Machine-learning estimates, not calculations

chalcopyrite MgGeAs2(001) on a triclinic HfZrO4(001) [baddeleyite (001)] substrate by surrogate r²SCAN+rVV10 -> work of separation 1.24 J/m²
Fm-3m NaF(100) on P43212 ZnP2(001) by surrogate r²SCAN+rVV10 -> work of separation 0.35 J/m²
Pb(111) on Y-ended YB2(0001) (aluminium diboride structure) by surrogate r²SCAN+rVV10 (remark: this method has passed no lab check, and failed one on pairs that react) -> work of separation 1.77 J/m²
cubic HoTl(110) on a TaN(10-11) [P-62m] substrate by surrogate r²SCAN+rVV10 -> work of separation 2.68 J/m²